Within ML-r²SCAN+rVV10, rhombohedral Cl₂FGeLi (R3c) is found to have an E_f of -1.83 eV per atom.
Within ML-HSE06, trigonal Sb₂Te₆Tl₃Y (P-3m1) is found to have an E_f of -0.57 eV per atom.